Estimates, from a fitted model

Columns: ML-estimated energy gap [eV]; ML-estimated highest optical mode frequency [meV]
Co₂Zn₃O₆: 2.01, 77.0
GeI1.8Te0.2: 1.87, 24.4
SrV2O5: 1.48, 119
K₂TeF₄I₁.₆Cl₀.₄: 2.37, 55.9
Eu₃Ag₂Ge₂Se₇.₅S₀.₅: 1.97, 35.0
AgZnAsS3: 2.12, 48.3
Tl₁.₈₄K₀.₁₆Cu₂SnS₄: 1.43, 43.2
Bi₃SnCs₁₀Br₁₈Cl₃: 2.50, 26.1